Surrogate-model predictions

formula & symmetry & system & method & remark & result \\
\hline
HfO₂ & Pca2₁, No. 29 & magnesium–iron defect pair (Mg_Hf–Feᵢ) & ML-estimated HSE06 & shallow levels aren't counted & (+1/0) level relative to the valence band maximum 2.5 eV \\
monoclinic ZrO₂ & - & gallium–sodium defect pair (Ga_O–Naᵢ) & estimated HSE06 & shallow levels aren't counted & (+2/+1) level relative to the valence band maximum 2.74 eV \\